Estimated by a model fitted to DFT

With estimated r2SCAN, we obtain for Ni(i) diffusion in gallium nitride (charge state +1) a migration barrier of 0.75 eV.

Calculations on S(i) diffusion in zinc telluride (charge state +2) with estimated HSE06 yield a migration barrier of 0.77 eV.

With ML-predicted r2SCAN, we obtain for Br(i) diffusion in beryllium oxide in P6_3mc (wurtzite, charge state -1) a migration barrier of 1.88 eV.

Calculations on Se migration by the vacancy mechanism in Y3Al5O12 in Ia-3d (garnet, on O's site, paired with a vacancy of O, charge 0) with ML-estimated r2SCAN yield a migration barrier of 3.58 eV.

With surrogate r2SCAN, we obtain for the As–vacancy pair moving on the Se sublattice in zinc selenide (charge state -1) a migration barrier of 2.32 eV.

Calculations on the P–vacancy pair moving on the C sublattice in tantalum carbide in Fm-3m (rock-salt) with surrogate r2SCAN yield a migration barrier of 3.91 eV.

With ML-estimated r2SCAN, we obtain for Au(i) diffusion in silicon carbide in F-43m (3C, charge state -1) a migration barrier of 1.81 eV.

With ML-estimated r2SCAN, we obtain for Br(i) diffusion in silicon (charge state +3) a migration barrier of 1.92 eV.

With estimated r2SCAN, we obtain for the I–vacancy pair moving on the O sublattice in titanium dioxide in I4_1/amd (anatase, charge state +3) a migration barrier of 2.23 eV.

With surrogate r2SCAN, we obtain for Zr(i) diffusion in cadmium telluride (charge state +1) a migration barrier of 1.27 eV.

Calculations on the Zn–vacancy pair moving on the Si sublattice in nickel monosilicide in Pnma (orthorhombic) with surrogate r2SCAN yield a migration barrier of 1.72 eV.

Calculations on As(i) diffusion in calcium fluoride in Fm-3m (fluorite-type, charge state +1) with ML-estimated r2SCAN yield a migration barrier of 0.97 eV.